# Machine-learning estimates for real and hypothetical materials (not simulated directly)

amorphous Si50Y43Mg7 oxide
functional: an ML model of a learned potential
ρ_mass: 3.70 g/cm3

a-Ge16S73Ta11
functional: an ML model of a learned potential
ρ_mass: 2.88 g/cm3

amorphous Ge25As19Te56
functional: an ML model of a learned potential
ρ_mass: 5.20 g/cm3

a-Sc0.56Al0.44OxNy (N/(N+O) = 0.4)
functional: an ML model of a learned potential
ρ_mass: 3.57 g/cm3

amorphous Ge22Si17Se61
functional: an ML model of a learned potential
ρ_mass: 3.80 g/cm3

a-Al0.63Si0.25Y0.12O1.625
functional: an ML model of a learned potential
ρ_mass: 3.05 g/cm3

a-Al0.43Y0.35Te0.22O1.61
functional: an ML model of a learned potential
ρ_mass: 4.34 g/cm3

a-As25Sb33Si42
functional: an ML model of a learned potential
ρ_mass: 4.65 g/cm3

a-Mg0.7Si0.22Ta0.08OxNy (N/(N+O) = 0.08)
functional: an ML model of a learned potential
ρ_mass: 3.55 g/cm3

amorphous S59Mg41 oxynitride with 10% N
functional: an ML model of a learned potential
ρ_mass: 3.01 g/cm3

amorphous Sb61Al39 oxynitride with 28% N
functional: an ML model of a learned potential
ρ_mass: 4.60 g/cm3

a-As13S87
functional: an ML model of a learned potential
ρ_mass: 2.27 g/cm3

a-Sr0.65Si0.3La0.05OxNy (N/(N+O) = 0.3)
functional: an ML model of a learned potential
ρ_mass: 4.17 g/cm3

amorphous Ta44As41Sr15 oxynitride with 20% N
functional: an ML model of a learned potential
ρ_mass: 5.75 g/cm3

a-Ge28S30Si42
functional: an ML model of a learned potential
ρ_mass: 3.23 g/cm3

a-Mg0.55Si0.38Ti0.07OxNy (N/(N+O) = 0.36)
functional: an ML model of a learned potential
ρ_mass: 2.91 g/cm3

a-Si0.81Al0.19O1.905
functional: an ML model of a learned potential
ρ_mass: 2.25 g/cm3

a-Ga0.76Sr0.15Ti0.09O1.47
functional: an ML model of a learned potential
ρ_mass: 4.27 g/cm3

a-Si0.53Ta0.42Ti0.05OxNy (N/(N+O) = 0.35)
functional: an ML model of a learned potential
ρ_mass: 4.95 g/cm3

a-As30Ge4Se57Si9
functional: an ML model of a learned potential
ρ_mass: 3.89 g/cm3

a-Mg0.63Y0.31Si0.06O1.215
functional: an ML model of a learned potential
ρ_mass: 3.82 g/cm3

amorphous silicon titanium aluminum oxide (Ti/(Si+Ti+Al) = 0.08, Al/(Si+Ti+Al) = 0.04)
functional: an ML model of a learned potential
ρ_mass: 2.20 g/cm3

a-Ge8S80Si12
functional: an ML model of a learned potential
ρ_mass: 1.91 g/cm3

amorphous Ta67Se29Al4 oxide
functional: an ML model of a learned potential
ρ_mass: 5.51 g/cm3

a-Bi28Se33Te39
functional: an ML model of a learned potential
ρ_mass: 5.52 g/cm3

a-La0.54Si0.24Ta0.22O1.84
functional: an ML model of a learned potential
ρ_mass: 5.89 g/cm3

a-La0.74Si0.13Ti0.07Mg0.06O1.57
functional: an ML model of a learned potential
ρ_mass: 5.51 g/cm3

amorphous Sb42Ge6Se52
functional: an ML model of a learned potential
ρ_mass: 5.19 g/cm3

amorphous As39Sb23Se38
functional: an ML model of a learned potential
ρ_mass: 4.89 g/cm3

a-Ga7Ge18Se54Si21
functional: an ML model of a learned potential
ρ_mass: 3.91 g/cm3

amorphous As oxynitride with 25% N
functional: an ML model of a learned potential
ρ_mass: 3.96 g/cm3

amorphous Ga41Al33Ta26 oxide
functional: an ML model of a learned potential
ρ_mass: 4.93 g/cm3